Learned estimates of DFT results:

Crystal & Symmetry & Functional & Result \\
\hline
ZnIn$_2$Ru$_{36}$ & P$\bar{1}$, triclinic & ML-r2SCAN meta-GGA & rigidity modulus 164 GPa \\
C$_{10}$H$_8$LiN$_3$O$_2$ & P2/c, monoclinic & ML-r2SCAN+rVV10 & electron effective mass 5.3 m_e \\